Estimates, from a fitted model

Each compound, then its ML-estimated atomic volume [Å³]
Zr-Nb compound Zr$_{3}$Nb$_{5}$ = 19.9
Ni$_{2}$GeC$_{9}$IO$_{9}$ = 18.2
Tb3Ni11B4 = 12.1
La-Fe-Pb compound La$_{2}$Fe$_{3}$Pb$_{9}$ = 25
RbSm$_{2}$CuSe$_{0.12}$S$_{3.88}$ (space group Cmcm) = 24
Yb-Ga-Ni compound YbGa$_{5}$Ni (space group P4/mmm) = 17.0
EuPH$_{5}$O$_{7}$N (space group P$\bar{1}$) = 10.2
Rb$_{4}$Y$_{3}$Fe$_{5}$O$_{14}$ (rubidium yttrium iron oxide) = 14.5